Surrogate-model predictions

formula  functional  remark  work of separation [J/m²]
film of hexagonal Zr(101̄0) on cubic Si(111)  ML-r2SCAN+rVV10  this method failed a lab check: work of separation  3.6
film of tetragonal Dy₂O₂Te(101) on tetragonal MgF₂(110)  ML-r2SCAN+rVV10  -  0.9
film of cubic Mo₃Si(100) on cubic SrCl₂(110)  ML-r2SCAN+rVV10  this method failed a lab check: work of separation  0.9
Li(110)/Mo₂N(101)  ML-r2SCAN+rVV10  this method has passed no lab check, and failed one on pairs that react  2.5
film of rhombohedral MoB₂(101̄1) on rhombohedral KTbS₂(101̄4)  ML-r2SCAN+rVV10  this method failed a lab check: work of separation  1.5
film of hexagonal YSi₂(112̄0) on hexagonal Ni₃N(112̄1)  ML-r2SCAN+rVV10  -  3.3
film of SiC(100) (F4̄3m) on tetragonal CdSnAs₂(100)  ML-r2SCAN+rVV10  -  3.3
film of TiSi₂(010) (Cmcm) on hexagonal CuI(112̄0)  ML-r2SCAN+rVV10  this method failed a lab check: work of separation  1.2
film of hexagonal Ti(0001) on cubic ZrMo₂(111)  ML-r2SCAN+rVV10  -  5.3
film of cubic PdGa(100) on cubic Pd(100)  ML-r2SCAN+rVV10  -  3.4
film of orthorhombic ZrGe(010) on monoclinic Ta₆S(100)  ML-r2SCAN+rVV10  -  3.2
Cu(111)/BaO-ended BaSnO₃(001)  ML-r2SCAN+rVV10  this method failed a lab check: a work of adhesion's change between two substrates  0.7
R-3 BaSnF6(10-10) on Pnma NaMgF3(101)  ML-r2SCAN+rVV10  -  0.6
film of cubic TiW(110) [bcc (110)] on cubic AlP(110)  ML-r2SCAN+rVV10  this method failed a lab check: work of separation  2.7
film of cubic TiN(100) on cubic Ti₃AlN(110)  ML-r2SCAN+rVV10  -  3.6
film of cubic Nb₃Sn(100) on orthorhombic TlAgTe(100)  ML-r2SCAN+rVV10  this method failed a lab check: work of separation  1.9